Estimates, from a fitted model

Columns: ML-estimated volume per atom [Å³]; ML-estimated thermal conductivity [W/(m K)]; ML-estimated incompressibility [GPa]; ML-estimated Young's modulus [GPa]
Cs2HgSb2Br14: 35.2 0.41 10.7 14.7
Sm$_{2}$SiCl$_{2}$: 26.2 5.5 33.7 49.7
SrH4C2O6: 10.61 1.6 32.6 40.0
Zn$_{13}$Dy: 15.74 44 86 140
Cu$_{2}$Ge$_{8}$Se$_{3}$Cl$_{2}$: 22.7 1.4 38.0 49.3
Rb$_{2}$GeCdSe$_{4}$: 29.9 0.69 20.5 27.7
LaLiS$_{2}$: 21.9 1.8 54 75
Ta$_{3}$Ba$_{2}$BO$_{11}$: 13.67 1.6 124 159
SrMnH$_{8}$C$_{6}$N$_{8}$: 12.45 1.8 19.6 24.0
Ca2TmNbO6: 12.85 2.3 147 201
InGeO$_{3}$ (Pnma, orthorhombic): 13.71 14 127 129
Er$_{4}$HgCs$_{2}$O$_{8}$ (P$\bar{1}$, triclinic): 16.87 1.2 92 108
Li2Ni0.72Mg0.28O2: 8.70 4.7 101 177
PdAg$_{2}$Se$_{2}$: 19.93 0.44 68 40.2
Zn$_{2}$ZrSe$_{3}$F$_{2}$: 20.0 1.7 43.1 61
Zr5SiS: 19.75 3.1 125 168
H6S4Br5O5: 18.00 1.3 10.4 14.0
GaNa$_{3}$Se$_{3}$: 25.5 1.2 24.0 27.4
Er6NdGe10Ru10: 17.66 7.5 141 158
BaSeI4: 41.3 0.44 14.7 17.6
Ni$_{3}$SbS$_{2}$O$_{8}$F: 12.59 2.4 68 93
FeH6C6Se2N2Cl2: 13.85 2.1 14.2 18.8
Sc$_{2}$Ge$_{4}$BrO$_{12}$: 14.08 3.9 102 109
GaS4Cl4: 27.6 1.2 9.1 12.4
Bi$_{2}$SCl$_{10}$: 28.7 0.54 13.7 17.7
BH2NIO2F3: 13.37 1.1 13.1 18.0
Y$_{2}$Si$_{2}$S$_{7}$: 22.6 1.9 51 65
MgK$_{3}$O$_{5}$: 16.16 1.7 43.0 47.3
Sb$_{0.97}$Si$_{0.03}$: 30.0 7.6 40.6 57
SnZn$_{2}$C$_{10}$Br$_{2}$O$_{10}$: 18.08 2.2 19.3 23.6
Fe4H6W3O8N8: 12.24 3.0 50 62
BaC$_{4}$O$_{2}$N$_{8}$H$_{4}$: 11.29 2.0 24.5 28.2